{"formula": "BaBe4O5", "sg": "No. 87", "case": "Cl(O) defect, optimal growth conditions for forming the defect", "xc": "ML-r2SCAN with HSE06 band edges", "remark": "further charges may be stable", "E_f(q = 0, E_F = E_VBM) [eV]": 4.6}
{"formula": "BiNbO6Ti", "sg": "No. 163", "xc": "ML-r2SCAN", "in-plane (ab) hole effective mass [m_0]": 0.5}
{"formula": "Am2O2Sc2TiV", "sg": "No. 129", "xc": "ML-r2SCAN", "magnitude of the spin polarization at the Fermi level [%]": 3}
{"formula": "P-4m2 InGaP2(100) [zincblende (110)] on C2/m CoGe(001)", "xc": "ML-r2SCAN+rVV10", "closest atomic contact across the interface [Å]": 2.1}
{"formula": "In16TeW7O48", "sg": "P-1", "xc": "ML-r2SCAN+U", "vibrational Helmholtz free energy at 1000 K [meV/atom]": -222}
{"formula": "IrMg4O6", "sg": "No. 167", "xc": "ML-r2SCAN", "θ_CW [K]": 99}
{"formula": "F2HKMg", "sg": "No. 51", "xc": "ML-r2SCAN+rVV10 shifted to the HSE06 gap", "V-number": 59}
{"formula": "ordered AcHg0.5Zn0.5", "sg": "No. 225", "xc": "ML-r2SCAN", "Fermi-level DOS including spin-orbit effects [per eV per atom]": 0.9}